Estimated by a model fitted to DFT

With estimated r2SCAN+rVV10, we obtain for TaS₂(0001) [P6₃/mmc] with a Ba₂Nb₅O₉(001) [P4/mmm] overlayer a W_sep of 1.82 J m⁻².

With estimated r2SCAN+rVV10, we obtain for P63mc InN(11-20) on R3c Ag3AsS3(11-20) a W_sep of 1.03 J m⁻².

Calculations on Re(101̄0) [P6₃/mmc] with a Co₂B(110) [I4/mcm] overlayer with estimated r2SCAN+rVV10 yield a W_sep of 5.02 J m⁻².

Calculations on Y₄C₅(100) [Pbam] with a Nb₂GaC(0001) [P6₃/mmc] overlayer with estimated r2SCAN+rVV10 yield a W_sep of 2.35 J m⁻².